ML estimates for materials that may not exist (not simulated directly):

a-HfO₂ with a Pb₃Nb overlayer by ML-DFT (r2SCAN) (remark: a learned potential made the glass; this method failed a lab check) => gate electrode EWF 4.13 eV
a-ZrO₂ with a largely disordered Zr₃La overlayer by ML-DFT (r2SCAN) (remark: a learned potential made the glass; this method failed a lab check) => gate electrode EWF 3.54 eV
Ti3Mn on amorphous SiO2 by ML-DFT (r2SCAN) (remark: a learned potential made the glass; this method failed a lab check) => gate electrode EWF 3.70 eV
Ba3Ta on amorphous ZrO2 by ML-DFT (r2SCAN) (remark: a learned potential made the glass; this method failed a lab check) => gate electrode EWF 3.54 eV
a-Al₂O₃ with a Ru₃Ga overlayer by ML-DFT (r2SCAN) (remark: a learned potential made the glass; this method failed a lab check) => gate electrode EWF 4.42 eV
a-Al₂O₃ with a crystalline Mo₃HfN₄ overlayer by ML-DFT (r2SCAN) (remark: a learned potential made the glass; this method failed a lab check) => gate electrode EWF 3.45 eV
crystalline Ni3Ta on amorphous ZrO2 with 7 O/nm² between them by ML-DFT (r2SCAN) (remark: a learned potential made the glass; this method failed a lab check) => gate electrode EWF 4.37 eV
CuTi on amorphous HfO2 by ML-DFT (r2SCAN) (remark: a learned potential made the glass; this method failed a lab check) => gate electrode EWF 3.66 eV
crystalline VWN2 on amorphous HfO2 with 7 O/nm² between them by ML-DFT (r2SCAN) (remark: a learned potential made the glass; this method failed a lab check) => gate electrode EWF 5.46 eV
a-ZrO₂ with a PtW overlayer by ML-DFT (r2SCAN) (remark: a learned potential made the glass; this method failed a lab check) => gate electrode EWF 4.42 eV
a-ZrO₂ with a Mo₃Rh overlayer by ML-DFT (r2SCAN) (remark: a learned potential made the glass; this method failed a lab check) => gate electrode EWF 4.12 eV
a-HfO₂ with a manganese overlayer by ML-DFT (r2SCAN) (remark: a learned potential made the glass; this method failed a lab check) => gate electrode EWF 4.05 eV
a-ZrO₂ with a GaNi overlayer by ML-DFT (r2SCAN) (remark: a learned potential made the glass; this method failed a lab check) => gate electrode EWF 4.06 eV
a-ZrO₂ with a rhodium overlayer by ML-DFT (r2SCAN) (remark: a learned potential made the glass; this method failed a lab check) => gate electrode EWF 4.76 eV
a-ZrO₂ with a crystalline Pt₃Al overlayer by ML-DFT (r2SCAN) (remark: a learned potential made the glass; this method failed a lab check) => gate electrode EWF 4.84 eV
a-HfO₂ with a crystalline Re₃Ti overlayer, with 2 O/nm² at the interface by ML-DFT (r2SCAN) (remark: a learned potential made the glass; this method failed a lab check) => gate electrode EWF 4.16 eV
a-ZrO₂ with a largely disordered Lu₃Nb overlayer by ML-DFT (r2SCAN) (remark: a learned potential made the glass; this method failed a lab check) => gate electrode EWF 3.50 eV
a-SiO₂ with a Sc₃Os overlayer by ML-DFT (r2SCAN) (remark: a learned potential made the glass; this method failed a lab check) => gate electrode EWF 3.28 eV
a-ZrO₂ with a PbAl overlayer by ML-DFT (r2SCAN) (remark: a learned potential made the glass; this method failed a lab check) => gate electrode EWF 3.74 eV
a-HfO₂ with a crystalline AlHf overlayer, with 7 O/nm² at the interface by ML-DFT (r2SCAN) (remark: a learned potential made the glass; this method failed a lab check) => gate electrode EWF 3.52 eV
a-ZrO₂ with a W₃Sr overlayer by ML-DFT (r2SCAN) (remark: a learned potential made the glass; this method failed a lab check) => gate electrode EWF 3.53 eV
crystalline Hf3TcC4 on amorphous HfO2 with 7 O/nm² between them by ML-DFT (r2SCAN) (remark: a learned potential made the glass; this method failed a lab check) => gate electrode EWF 3.88 eV
a-SiO₂ with an Ir₃W overlayer by ML-DFT (r2SCAN) (remark: a learned potential made the glass; this method failed a lab check) => gate electrode EWF 4.71 eV
a-Al₂O₃ with a Mg₃Cd overlayer by ML-DFT (r2SCAN) (remark: a learned potential made the glass; this method failed a lab check) => gate electrode EWF 3.39 eV
a-ZrO₂ with a Ni₃Zr overlayer by ML-DFT (r2SCAN) (remark: a learned potential made the glass; this method failed a lab check) => gate electrode EWF 4.00 eV
a-Al₂O₃ with a Cr₃Nb overlayer by ML-DFT (r2SCAN) (remark: a learned potential made the glass; this method failed a lab check) => gate electrode EWF 3.97 eV
RuV on amorphous HfSiO4 by ML-DFT (r2SCAN) (remark: a learned potential made the glass; this method failed a lab check) => gate electrode EWF 4.31 eV
a-HfO₂ with a crystalline Cd₃Ta overlayer, with 7 O/nm² at the interface by ML-DFT (r2SCAN) (remark: a learned potential made the glass; this method failed a lab check) => gate electrode EWF 4.46 eV
a-HfO₂ with a Bi₃Ta overlayer by ML-DFT (r2SCAN) (remark: a learned potential made the glass; this method failed a lab check) => gate electrode EWF 4.35 eV
a-Al₂O₃ with a W₃Re overlayer, with 4.5 O/nm² at the interface by ML-DFT (r2SCAN) (remark: a learned potential made the glass; this method failed a lab check) => gate electrode EWF 4.57 eV
a-SiO₂ with a HfY overlayer by ML-DFT (r2SCAN) (remark: a learned potential made the glass; this method failed a lab check) => gate electrode EWF 3.21 eV
crystalline MoAlC2 on amorphous ZrO2 by ML-DFT (r2SCAN) (remark: a learned potential made the glass; this method failed a lab check) => gate electrode EWF 3.83 eV